Within ML-r²SCAN+rVV10, a neutral Te-site vacancy (V_Te) in K₂Te₃Zr (space group C2/m, monoclinic) (Te-rich) is found to have a defect formation enthalpy ΔHf of 3.4 eV.